crystal	space group	functional	rigidity modulus [GPa]
monoclinic Li4PdPt4	C2/m	ML-DFT-r2SCAN	45.5